Rough figures, taken from calculations and perturbed at random.

As for interstitial Al (Al_i) diffusion in α-quartz germanium dioxide (P3121, 3+ charge state), the upper bound to the energy barrier for migration in three dimensions with approximate r²SCAN comes out at 1.78 eV.
Note that the approximate r²SCAN upper limit of the migration energy within the (2 0 -1) plane for interstitial Pd (Pd_i) diffusion in θ-alumina (C2/m, 2+ charge state) is about 2.82 eV.
The approximate r²SCAN data give the upper limit of the migration energy within the (2 0 -1) plane for N migration by the interstitial mechanism in Ga2O3 (C2/m, β-phase, charge +1, unpaired electrons: 2) (remark: If the spin changes on the way, to 0 unpaired electrons, the barrier in r2SCAN could be as low as 1.16 eV, or lower if opposite spins part; If the spin changes on the way, to 0 unpaired electrons, the barrier in HSE06 could be as low as 1.17 eV, or lower if opposite spins part; In r2SCAN, in the smaller cell, this record's own spin lies at only 1.11 eV at the highest saddle of the path with 0 unpaired electrons) as about 2.9 eV.
Evaluating the upper bound to the energy barrier for migration in three dimensions for Sn migration by the interstitial mechanism in SiC (P63mc, 4H, charge 0) (remark: r2SCAN's barrier changed by +0.55 eV from the smaller supercell to the larger, so it may not be converged in the cell's size) with approximate r²SCAN gives about 3.19 eV.
For the upper bound to the energy barrier for migration in three dimensions for Hf migration by the interstitial mechanism in GaN (P63mc, wurtzite, charge +4) (remark: In r2SCAN a form with the displaced host atom further from the guest, or the host further rearranged, lies up to 0.2 eV below the lowest compact form), the approximate r²SCAN value is about 2.20 eV.
Evaluating the upper bound to the energy barrier for migration in three dimensions for migration of the F_O–Va_O pair in hexagonal lanthanum oxide (P-3m1, 3+ charge state) (remark: The guest and the vacancy have formal charges of one sign, so they may repel, and be kept together only by the definition) with approximate r²SCAN gives 0.32 eV.
Question: For interstitial Hf (Hf_i) diffusion in bulk 2H-molybdenum disulfide (P63/mmc, neutral charge state) (remark: In r2SCAN a form with the displaced host atom further from the guest, or the host further rearranged, lies up to 0.3 eV below the lowest compact form; If the spin changes on the way, to 2 unpaired electrons, the barrier in r2SCAN could be as low as 1.14 eV), what is the upper bound to the energy barrier for migration in three dimensions in approximate r²SCAN? Answer: 2.4 eV.
Question: For interstitial Mn (Mn_i) diffusion in rutile titanium dioxide (P42/mnm, 3+ charge state, unpaired electrons: 4), what is the upper bound to the energy barrier for migration in three dimensions in approximate r²SCAN? Answer: about 0.50 eV.
According to approximate r²SCAN, the upper bound to the energy barrier for migration in three dimensions for interstitial Be (Be_i) diffusion in gallium nitride (GaN) (2+ charge state) equals about 1.4 eV.
If you need the upper bound to the energy barrier for migration in three dimensions for interstitial B (B_i) diffusion in β-silicon nitride (P63/m, 1- charge state), approximate r²SCAN gives about 1.7 eV.
Our approximate r²SCAN estimate of the upper bound to the energy barrier for migration in three dimensions for interstitial Al (Al_i) diffusion in tetragonal zirconia (P42/nmc, 3+ charge state) (remark: 1 of the search's elastic bands or relaxations gave no result, which could hide a lower path; The r2SCAN search in 96 sites also met a path whose top is at only about 2.1 eV) is 3.63 eV.
For the upper bound to the energy barrier for migration in three dimensions of interstitial Fe (Fe_i) diffusion in gallium nitride (GaN) (2+ charge state, unpaired electrons: 4), approximate r²SCAN yields about 1.2 eV.
Here the upper bound to the energy barrier for migration in three dimensions for Sn migration by the interstitial mechanism in YF3 (Pnma, orthorhombic, charge +4) is given by approximate r²SCAN as 2.22 eV.
With exchange and correlation described by approximate r²SCAN, the upper bound to the energy barrier for migration in three dimensions for interstitial B (B_i) diffusion in rhombohedral yttrium oxyfluoride (R-3m, 1- charge state) (remark: At the lowest form the closed shell isn't the lowest electronic state) is 2.63 eV.
The entry for interstitial Pt (Pt_i) diffusion in β-gallium oxide (C2/m, 2+ charge state) records the approximate r²SCAN upper limit of the migration energy within the (2 0 -1) plane as about 1.91 eV.
Checked the approximate r²SCAN upper bound to the energy barrier for migration in three dimensions for P migration by the interstitial mechanism in Ga2O3 (C2/m, β-phase, charge +3) and got about 2.95 eV.
